Machine-learning estimates, not calculations

When Au(111) on WC-ended W2C(110) (ζ-Fe2N structure) is calculated with estimated r2SCAN+rVV10 (remark: this method has passed no lab check, and failed one on pairs that react), the work of separation W_sep is 2.79 J m⁻².
When P63/mmc Pt2B(0001) on Im-3m Li(110) is calculated with estimated r2SCAN+rVV10, the work of separation W_sep is 2.87 J m⁻².